Surrogate-model predictions

When B on Hf's site next to Zr on O's site in HfZrO4 in Pc (an ordered alloy) is calculated with ML-predicted HSE (remark: shallow levels aren't counted), the (-1/-2) double acceptor level above the valence band is 4.93 eV.
We ran ML-estimated HSE on a complex of an O monovacancy and N on the O site in ferroelectric orthorhombic HfO2 (remark: shallow levels aren't counted) and found that its (+1/0) donor level above the valence band is 4.08 eV.
We ran ML-estimated HSE on Be on Al's site next to interstitial Fe in theta-Al2O3 in C2/m (remark: shallow levels aren't counted) and found that its (0/-1) acceptor level above the valence band is 5.16 eV.
We ran surrogate HSE on a complex of Sn on the Al site and Ga on the N site in AlN (remark: shallow levels aren't counted) and found that its (0/-1) acceptor level above the valence band is 3.81 eV.
We ran ML-HSE on a complex of Se on the C site and Nb on the Si site in 4H-SiC (remark: shallow levels aren't counted) and found that its (+1/0) donor level above the valence band is 2.73 eV.
We ran surrogate HSE on a complex of Ta on the Zr site and I on the O site in monoclinic ZrO2 in P2_1/c, no. 14 (remark: shallow levels aren't counted) and found that its (+4/+2) transition level above the valence band is 0.58 eV.
We ran ML-predicted HSE on K on Zn's site next to Mg on In's site in InGaZnO4 in P2/m (an ordered alloy) (remark: shallow levels aren't counted) and found that its (+2/+1) double donor level above the valence band is 0.07 eV.